Estimated by a model fitted to DFT

When Fe₃Al₂Si₄(010) on Fe(110) is calculated with ML-predicted r2SCAN+rVV10, the ideal work of separation is 3.96 J/m2.
We ran ML-predicted r2SCAN+rVV10 on FeAl₃Si₂(100) on RbCaF₃(100) (remark: this method failed a lab check: work of separation) and found that its ideal work of separation is 0.65 J/m2.
We ran ML-predicted r2SCAN+rVV10 on Fe₃Al(110) on Zr₃Te(101) and found that its ideal work of separation is 2.5 J/m2.
We ran ML-predicted r2SCAN+rVV10 on Mo(110) on Sr(101̄1) and found that its ideal work of separation is 2.14 J/m2.
When Ag₃Sn(100) on CaPdF₆(011̄2) is calculated with ML-predicted r2SCAN+rVV10 (remark: this method failed a lab check: work of separation), the ideal work of separation is 1.04 J/m2.
We ran ML-predicted r2SCAN+rVV10 on Cu₃Au(100) on SrSb₂O₆(101̄2) (remark: this method failed a lab check: work of separation) and found that its ideal work of separation is 1.66 J/m2.
When P-3m1 SrMg2Bi2(10-11) on Pbca ZnAs(010) is calculated with ML-predicted r2SCAN+rVV10, the ideal work of separation is 0.88 J/m2.
We ran ML-predicted r2SCAN+rVV10 on Sr₂Ru₃O₁₀(101̄) on Sr₃Sn₂O₇(100) (remark: this method failed a lab check: work of separation) and found that its ideal work of separation is 1.1 J/m2.
We ran ML-predicted r2SCAN+rVV10 on LiPd(101̄1) on CuAl₂(110) and found that its ideal work of separation is 2.69 J/m2.
When Cu₃Ge(001) on TaN(101̄0) (P6̄2m) is calculated with ML-predicted r2SCAN+rVV10, the ideal work of separation is 2.97 J/m2.
We ran ML-predicted r2SCAN+rVV10 on Cd(0001) on a BaF₂(110) substrate (remark: this method failed a lab check: a work of adhesion's change between two substrates) and found that its ideal work of separation is 0.38 J/m2.
When MnPt(001) on Ir(100) is calculated with ML-predicted r2SCAN+rVV10, the ideal work of separation is 5.52 J/m2.
We ran ML-predicted r2SCAN+rVV10 on Mg(0001) on a Ti-terminated CaTiO₃(010) substrate (remark: this method failed a lab check: a work of adhesion's change between two substrates) and found that its ideal work of separation is 1.19 J/m2.
We ran ML-predicted r2SCAN+rVV10 on LaZn₅(101̄0) on Bi₂GeO₅(100) (remark: this method failed a lab check: work of separation) and found that its ideal work of separation is 2.29 J/m2.
We ran ML-predicted r2SCAN+rVV10 on NbB(111) on cubic TaN(100) and found that its ideal work of separation is 3.43 J/m2.
When PaAs₂(001) on YSF(101̄0) is calculated with ML-predicted r2SCAN+rVV10 (remark: this method failed a lab check: work of separation), the ideal work of separation is 0.59 J/m2.